Machine-learning estimates, not calculations

| formula | space group | system | method | remark | result |
|---|---|---|---|---|---|
| TiO2 | I41/amd | vacancy-mediated iron diffusion, anatase, on Ti's site, paired with a vacancy of Ti, charge -4 | ML-HSE06 | - | hopping barrier for long-range diffusion 2.2 eV |
| silicon | - | nearest-neighbour pair of the In-on-Si substitution and a single Zn atom replacing Si | ML-predicted HSE06 | shallow levels aren't counted | location of ε(+1/0) above the valence band edge 0.01 eV |
| ZrO2 | - | diffusing Cr interstitials in the +3 charge state, tetragonal | ML-predicted HSE06 | - | migration barrier 2.36 eV |
| beta-Si3N4 | - | complex of a Hf atom occupying a Si site and Zr substituting for Si | ML-HSE06 | shallow levels aren't counted | 0/-1 charge-state transition energy above the VBM 4.07 eV |
| 3C-SiC | - | N substituting for C immediately neighbouring the Cd_Si substitutional defect | ML-HSE06 | - | complex binding energy for total charge +1 0.9 eV |
| zinc-blende GaAs | - | Se occupying one As site next to Nb on the Ga sublattice | surrogate HSE06 | - | binding energy with pair and constituents neutral 0.34 eV |
| Sc2O3 | - | -1 state of the F interstitial, bixbyite | ML-estimated r2SCAN | - | migration barrier 1.54 eV |
| β-Ga2O3 | C2/m | one Ca atom in place of a host Ga atom paired with the Te_O substitutional defect at nearest-neighbour distance | surrogate HSE06 | - | binding energy for Ca_Ga(-1) + Te_O(+4) → Ca_Ga–Te_O(+3) 2.21 eV |
| SnO | - | +2 state of the Mn interstitial, tetragonal | estimated r2SCAN | - | migration barrier 0.62 eV |
| Hf0.5Zr0.5O2 in hafnia's polar orthorhombic form, with Hf and Zr in alternate (001) planes | - | K atom occupying a Zr site beside a B atom occupying a Hf site | surrogate HSE06 | - | complex binding energy with E_F at mid-gap 0.72 eV |
| monoclinic HfO2 | - | vacancy left by a missing O atom directly beside a single N atom replacing O | ML-estimated HSE06 | - | fixed-charge binding energy for N_O(-1) + v_O(+2) → N_O–v_O(+1) 0.85 eV |
| low quartz (SiO2) | - | nearest-neighbour pair of one Lu atom in place of a host Si atom and a single Ga atom replacing O | estimated HSE06 | shallow levels aren't counted | transition level for +2/+1 relative to the VBM 2.4 eV |
| cubic CaF2 | - | first-neighbour pair formed by substitutional Sn on the Ca site and N at a site normally held by F | ML-HSE06 | - | binding energy (positive if they attract) (Fermi level at mid-gap) 3.83 eV |
| 2H-MoS2 | P63/mmc | O occupying one S site next to interstitial C | estimated HSE06 | shallow levels aren't counted | transition level above valence band (+2/+1) 0.5 eV |
| α-GaN | - | substitutional Na on the Ga site and interstitial Mn on neighbouring sites | ML-HSE06 | - | complex binding energy, Na_Ga(-2) + Mn_i(+2) → Na_Ga–Mn_i(0) 2.88 eV |
| germanium | - | Re_i in the +2 charge state | surrogate r2SCAN | - | migration barrier 1.01 eV |
| bulk 2H-WS2 | - | Re_W substitution paired with an Y atom occupying a W site | ML-estimated HSE06 | - | binding energy (positive if they attract) (Re_W(+1) + Y_W(-1) → Re_W–Y_W(0)) 0.63 eV |
| C | - | interstitial Sc, q = +1, diamond-cubic | estimated r2SCAN | - | long-range migration barrier 2.66 eV |
| hafnon (HfSiO4) | - | nearest-neighbour configuration of an interstitial Cu atom and a single Si atom replacing Hf | estimated HSE06 | shallow levels aren't counted | transition level for +2/+1 relative to the VBM 2.41 eV |
| α-Al2O3 | - | complex formed by O-site Se and a vanadium interstitial | ML-DFT-HSE06 | shallow levels aren't counted | ε(+4/+3) − E_v 0.63 eV |
| bixbyite In2O3 | - | interstitial K atom immediately neighbouring interstitial Li | surrogate HSE06 | - | binding energy evaluated at mid-gap -0.19 eV |
| AlN | P63mc | vanadium migration by the interstitial mechanism, wurtzite, charge 0 | ML-predicted HSE | - | migration barrier 1.95 eV |
| cubic BN | - | Pd(i) with charge 0 | estimated HSE06 | - | migration barrier 0.95 eV |
| crystalline InGaZnO4, with Ga and Zn ordered in rows | - | first-neighbour pair formed by a single As atom replacing Zn and W occupying one In site | surrogate HSE06 | shallow levels aren't counted | transition level for +4/+3 relative to the VBM 1.75 eV |